Rough figures, taken from calculations and perturbed at random

approximate HSE06 run on tetragonal SrTiO3, H interstitial beside a vacant Ti site (remark: sensitive to the host's soft mode; the perfect host can distort, which the reference lacks; the host may rearrange around v_Ti–H_i(+1)) finished: transition level above valence band (+1/-3) = 1.03 eV
approximate HSE06 run on Hf0.5Zr0.5O2 in hafnia's polar orthorhombic form, with Hf and Zr in alternate (001) planes, nearest-neighbor pair of a V_O vacancy and substitutional Al on the Zr sublattice finished: +1/0 charge-state transition energy above the VBM = 3.7 eV
approximate HSE06 run on beta-Ga2O3 (C2/m), Ca replacing a Ga atom paired with Ti in place of one Ga atom finished: transition level above valence band (+1/0) = 0.72 eV
approximate HSE06 run on orthorhombic Si2N2O, nearest-neighbour configuration of a single O atom replacing N and the C_N substitutional defect (remark: C_N–O_N(0) has rearranged away from the named sites) finished: +1/0 level relative to the VBM = 1.65 eV
approximate HSE06 run on α-Al2O3 (R-3c), 1NN complex of the Ga-on-Al substitution with C at a site normally held by O finished: +2/0 ionization level above the VBM = 2.68 eV
approximate HSE06 run on bulk hexagonal BN, Si at a site normally held by B next to Mg occupying one B site (remark: the host may rearrange around Mg_B–Si_B(-1); the host may rearrange around Mg_B–Si_B(-2)) finished: E(-1/-2) − E_VBM = 4.73 eV
approximate HSE06 run on monoclinic HfO2, N_O-Y_Hf pair (remark: the host may rearrange around N_O–Y_Hf(+2); the host may rearrange around N_O–Y_Hf(+1)) finished: transition level above valence band (+2/+1) = 1.27 eV
approximate HSE06 run on 3C-SiC, complex of a carbon atom occupying a silicon site and a carbon atom occupying a silicon site finished: transition level above valence band (+1/0) = 0.14 eV
approximate HSE06 run on zinc-blende GaSb, V_Sb vacancy (remark: v_Sb(-1) can rearrange into a lower defect; v_Sb can rearrange into a lower defect) finished: transition level for +1/-1 relative to the VBM = 0.87 eV
approximate HSE06 run on monoclinic ZrO2 (P21/c), Ge substituting for Zr and N on the O sublattice on neighbouring sites finished: transition level for +3/+1 relative to the VBM = 1.86 eV
approximate HSE06 run on hexagonal La2O3 (P-3m1), Zr_La-V_La complex (remark: the host may rearrange around Zr_La–v_La(0)) finished: transition level above valence band (0/-2) = 1.58 eV
approximate HSE06 run on diamond (C), single Al atom replacing C and Al substituting for C side by side finished: transition level above valence band (+1/0) = 0.83 eV
approximate HSE06 run on hafnon, HfSiO4, Si vacancy (remark: v_Si(0) can rearrange into a lower defect; v_Si can rearrange into a lower defect) finished: energy of the 0/-1 transition above the valence band top = 2.08 eV
approximate HSE06 run on β-Si3N4, nearest-neighbor pair of hafnium at a silicon site and carbon replacing a silicon atom finished: +1/0 thermodynamic level (from VBM) = 0.31 eV
approximate HSE06 run on alpha-quartz GeO2, Al_Ge-H_i pair (remark: the host may rearrange around Al_Ge–H_i(-2); at or just beyond a band edge in HSE06) finished: E(0/-2) − E_VBM = 5.86 eV
approximate HSE06 run on bixbyite In2O3 (Ia-3), Mg substituting for In finished: transition level above valence band (0/-1) = 0.5 eV
approximate HSE06 run on wurtzite GaN (P63mc), Be_Ga-Be_Ga pair finished: transition level above valence band (-1/-2) = 1.61 eV
approximate HSE06 run on silicon, Fe at an interstitial site and the Al_Si substitutional defect on neighbouring sites finished: +1/0 level relative to the VBM = 0.64 eV
approximate HSE06 run on anatase TiO2, complex of the Mg-on-Ti substitution and an extra H atom between lattice sites at nearest-neighbour separation (remark: the host may rearrange around Mg_Ti–H_i(+2); the host may rearrange around Mg_Ti–H_i(+1)) finished: transition level above valence band (+2/+1) = 0.72 eV
approximate HSE06 run on zircon (ZrSiO4), nearest-neighbor pair of P on the Si site and N in place of one O atom finished: +1/0 charge-state transition energy above the VBM = 1.57 eV
approximate HSE06 run on α-quartz SiO2, interstitial H next to interstitial H (remark: the host may rearrange around H_i–H_i(-2)) finished: energy of the 0/-2 transition above the valence band top = 7.2 eV
approximate HSE06 run on wurtzite AlN (P63mc), Ga on the Al sublattice paired with Li occupying one Al site at nearest-neighbour distance finished: transition level above valence band (-1/-2) = 2.29 eV
approximate HSE06 run on CuAu-type InGaAs2, single In vacancy directly beside the Be_Ga substitutional defect, an ordered alloy (remark: Be_Ga–v_In(0) can rearrange into a lower defect; the host may rearrange around Be_Ga–v_In(0); Be_Ga–v_In can rearrange into a lower defect) finished: ε(0/-2) referenced to the valence band edge = 0.83 eV
approximate HSE06 run on 2H-WSe2, nearest-neighbour pair of one N atom in place of a host Se atom and Ta at a site normally held by W finished: 0/-1 level relative to the VBM = 0.74 eV
approximate HSE06 run on cuprite (Cu2O), one Cl atom in place of a host O atom adjacent to Cl substituting for O finished: (+2/+1) level measured from the valence band maximum = 0.72 eV
approximate HSE06 run on cubic Y2O3, F on O's site next to Si on Y's site finished: transition level above valence band (0/-1) = 5.22 eV
approximate HSE06 run on fluorite CaF2, vacant Ca site in the first coordination shell of O at a site normally held by F (remark: the host may rearrange around O_F–v_Ca(-1); O_F–v_Ca can rearrange into a lower defect) finished: transition level above valence band (-1/-2) = 4 eV